ML estimates (not calculations)

According to ML-hybrid DFT (HSE06), monoclinic As3 C4 O14 Zn1 (space group #14) has a predicted band gap E_g of 4.18 eV. According to ML-hybrid DFT (HSE06), cubic Br8 Cs6 Sr1 (space group #225) has a predicted band gap E_g of 5.53 eV. At the ML-hybrid DFT (HSE06) level, C8H4Br2O2 (space group C2/c) shows a predicted band gap E_g of 3.75 eV. According to ML-hybrid DFT (HSE06), Cs2CuBr5 (space group I4mm) has a predicted band gap E_g of 0.86 eV. At the ML-hybrid DFT (HSE06) level, tetragonal Cu2 Ge4 Y1 (space group #139) shows a predicted band gap E_g of 0.00 eV. According to ML-hybrid DFT (HSE06), Bi4Te5S (space group I-43m) has a predicted band gap E_g of 0.85 eV. According to ML-hybrid DFT (HSE06), triclinic Bi2 Te5 V1 (space group #2) has a predicted band gap E_g of 0.16 eV. According to ML-hybrid DFT (HSE06), cubic Cd1 Li2 Sn1 (space group #225) has a predicted band gap E_g of 0.00 eV. At the ML-hybrid DFT (HSE06) level, K2Li14Pb3O14 (space group Immm) shows a predicted band gap E_g of 3.40 eV. At the ML-hybrid DFT (HSE06) level, cubic Cr2 In1 Se4 (space group #227) shows a predicted band gap E_g of 0.00 eV. According to ML-hybrid DFT (HSE06), hexagonal Ca2 Cr1 O6 Ta1 (space group #194) has a predicted band gap E_g of 3.72 eV. At the ML-hybrid DFT (HSE06) level, monoclinic F13 Hf2 Rb5 (space group #9) shows a predicted band gap E_g of 8.44 eV. At the ML-hybrid DFT (HSE06) level, monoclinic Cu2 Mn1 Te2 (space group #13) shows a predicted band gap E_g of 1.17 eV. According to ML-DD-r2SCANH with spin-orbit coupling, Mg3Te2S (space group I-4m2) has a predicted band gap E_g of 3.66 eV. According to ML-hybrid DFT (HSE06), hexagonal Ag1 Ge1 Nd3 Se7 (space group #173) (remark: 4f levels left out) has a predicted band gap E_g of 2.13 eV. At the ML-hybrid DFT (HSE06) level, monoclinic Br2 Fr1 Na1 O6 (space group #12) shows a predicted band gap E_g of 5.87 eV. At the ML-hybrid DFT (HSE06) level, monoclinic Ca2 Mn1 O10 Pt1 Si2 (space group #13) shows a predicted band gap E_g of 2.07 eV. According to ML-hybrid DFT (HSE06), orthorhombic Cl2 F5 Hg2 Rb3 (space group #44) has a predicted band gap E_g of 3.07 eV. At the ML-hybrid DFT (HSE06) level, cubic Ag3 As6 Si5 (space group #217) shows a predicted band gap E_g of 1.13 eV. At the ML-hybrid DFT (HSE06) level, V16Se15I (space group Immm) shows a predicted band gap E_g of 1.78 eV. According to ML-hybrid DFT (HSE06), rhombohedral C1 Ni5 P2 Y1 (space group #166) has a predicted band gap E_g of 0.00 eV. At the ML-hybrid DFT (HSE06) level, monoclinic H19C32 (space group #11) shows a predicted band gap E_g of 0.00 eV. According to ML-hybrid DFT (HSE06), rhombohedral Co3 F24 Si4 Zn1 (space group #148) has a predicted band gap E_g of 5.26 eV. At the ML-hybrid DFT (HSE06) level, tetragonal Co1 Gd1 Ge2 Ru1 (space group #119) shows a predicted band gap E_g of 0.00 eV.